Estimated by a model fitted to DFT

1. monoclinic HfO2 (P21/c), Cd in place of one Hf atom paired with a H interstitial: ML-HSE06 (remark: shallow levels aren't counted) +1/0 thermodynamic level (from VBM) 0.81 eV